Estimates, from a fitted model

# ML-estimated average atomic volume [Å³]; ML-estimated thermal conductivity [W/(m K)]; ML-estimated linear thermal expansion coefficient [10⁻⁶/K]; ML-estimated formation enthalpy [eV/atom]
As2Ba3Cr2O5Y2, 18.85, 1.7, 12.9, -2.5
monoclinic CdCoGe2O6 (space group C2/c), 11.93, 4.1, 9.5, -1.7
Er7W2Au2 (space group C2/m), 24.5, 4.0, 10.5, -0.33
HoInIr (space group P63/mmc), 20.7, 13, 11.1, -0.72
KO6P2Sb, 15.93, 2.1, 19.4, -2.2
H14MnN2O6P2Si4, 11.25, 1.9, 17.0, -1.0
BrCeO4Sr, 17.03, 2.2, 13.4, -2.8
orthorhombic ClLiO5Pd2 (space group Pbca), 13.52, 2.9, 21.7, -0.68
BeNi3O12RbV3, 12.35, 3.0, 10.4, -2.1
tetragonal O37Pr8Pt4Sr13Zn4 (space group I4/m), 14.17, 1.4, 11.9, -2.7
Cu1.2Ni0.8O, 11.23, 17, 10.5, -0.68
rhombohedral SrPtF6 (strontium platinum fluoride) (space group R-3), 14.87, 1.2, 25.4, -2.5
Ca6H2BBrCl2, 22.6, 1.5, 22.9, -1.3
V2Te4H12PbC4O4, 14.51, 1.4, 21.4, -0.50
LiNiO6WYb, 10.75, 3.1, 10.4, -2.5
Pr2ZnS4 (space group C2/m), 23.1, 1.5, 11.9, -2.0
Au2O10Te3, 13.50, 4.0, 8.7, -0.80
Cl4H2In4N4Pb, 17.62, 1.9, 14.0, -0.59
Na2HgSnS4 (sodium mercury tin sulfide), 26.1, 1.3, 16.1, -0.79
NaEuO2, 14.39, 4.9, 14.1, -2.8
Na4HgAs2, 27.8, 1.5, 27.6, -0.46
Ba2Cl2O4Zn3, 18.71, 1.7, 14.6, -2.3
orthorhombic ClO2Se3 (space group Pbca), 21.8, 1.7, 30.5, -0.40
Ca-Cd-Bi compound CaCdBi2, 28.9, 20, 20.8, -0.51
ScPtAg2, 16.91, 42, 14.9, -0.53
As2Se, 23.4, 2.3, 20.1, -0.09
AgK2HoP2O8, 14.21, 1.2, 14.6, -2.6
BH4C6SeSn2O3, 14.34, 2.3, 20.4, -0.43
B4H7I2NS2, 15.91, 1.7, 25.9, -0.31
ScS0.98O0.02I, 29.1, 2.8, 17.5, -1.9
Rh4Sb12Tm, 23.5, 3.4, 10.4, -0.44
H9Sr2C4I2PO2, 14.84, 1.0, 24.9, -0.74